Estimated by a model fitted to DFT

crystal	space group	system	method	remark	result
C	Fd-3m	complex of O at an interstitial site and the Zn_C substitutional defect at nearest-neighbour separation	ML-HSE06	shallow levels aren't counted	transition level above valence band (0/-1) 2.74 eV
AlAs	F-43m	-3 state of the B_Al–V_Al complex, zinc-blende	surrogate HSE06	-	migration energy 2.23 eV
WS2	P63/mmc	mobile interstitial Ga [+3], bulk 2H	ML-estimated r2SCAN	-	energy barrier for diffusion (excluding formation) 1.14 eV
rhombohedral LaAlO3	R-3c	nearest-neighbour pair of the Ag_La substitutional defect and substitutional Mn on the Al site	surrogate HSE06	shallow levels aren't counted	location of ε(+2/+1) above the valence band edge 0.46 eV
zinc-blende GaAs	F-43m	single As vacancy immediately neighbouring a single Cl atom replacing As	surrogate HSE06	shallow levels aren't counted	transition level below conduction band (0/-1) 0.1 eV
w-AlN	-	complex of Na in place of one Al atom and a V_Al vacancy	surrogate HSE06	-	pair binding energy (Na_Al(0) + v_Al(+1) → Na_Al–v_Al(+1)) 2.23 eV
alpha-quartz SiO2	-	nearest-neighbour pair of B substituting for Si and the Si monovacancy	estimated HSE06	shallow levels aren't counted	-3/-4 thermodynamic level (from VBM) 6.03 eV
monoclinic ZrO2	-	C at an O site paired with a Cl_i interstitial	surrogate HSE06	-	energy lowering upon pairing, C_O(0) + Cl_i(0) → C_O–Cl_i(0) 1.63 eV
monoclinic HfO2	P21/c	Cd substituting for Hf paired with a Be_i interstitial	surrogate HSE06	-	binding energy (positive if they attract) (Fermi level at mid-gap) 1.73 eV
GeO2	P42/mnm	Fe_Ge–V_Ge pair [-5], rutile	ML-r2SCAN	-	diffusion barrier 2.47 eV
β-Si3N4	-	one Fe atom in an interstitial position paired with Hf substituting for Si at nearest-neighbour distance	ML-estimated HSE06	shallow levels aren't counted	+1/0 level relative to the VBM 2.91 eV
HfZrO4	Pc	complex of a P_O substitution and a H_i interstitial, an ordered alloy	estimated HSE06	shallow levels aren't counted	ε(+6/+4) referenced to the valence band edge 1.95 eV